Estimated by a model fitted to DFT

ML-estimated HSE06 run on monoclinic HfO2 in P2_1/c, rhenium–vacancy defect pair (ReHf–VHf) finished: binding energy of the complex for Fermi energy at mid-gap (positive = bound) = 2.25 eV
surrogate HSE06 run on zinc-blende SiC, aluminum–chlorine defect pair (Al_{Si}–Cl_{i}) finished: binding energy of the complex for Al_{Si}′ + Cl_{i}^• → (Al_{Si}–Cl_{i})^× (positive = bound) = 1.07 eV